Machine-learning estimates, not calculations

| crystal | symmetry | system | functional | result |
|---|---|---|---|---|
| diamond cubic Si | Fd-3m | interstitial Co next to interstitial Cr | surrogate HSE06 | pairing energy ((Coᵢ–Crᵢ)⁰ formed from Coᵢ⁰ + Crᵢ⁰, energy cost of separating the pair) 0.58 eV |
| beta-Ga₂O₃ | - | Cl_O-Y_Ga pair | ML-predicted HSE06 | pairing energy ((Cl_O–Y_Ga)⁺ formed from Cl_O⁺ + Y_Ga⁰, energy cost of separating the pair) -0.15 eV |
| monoclinic ZrO₂ | P2₁/c | Ba_Zr-Ga_Zr pair | surrogate HSE06 | pairing energy ((Ba_Zr–Ga_Zr)³⁻ formed from Ba_Zr²⁻ + Ga_Zr⁻, energy cost of separating the pair) 0.41 eV |
| InGaZnO₄ | P2/m | Ti_Zn-Va_O pair, ordered alloy structure | estimated HSE06 | pairing energy ((Ti_Zn–Va_O)⁴⁺ formed from Ti_Zn²⁺ + Va_O²⁺, energy cost of separating the pair) -1.21 eV |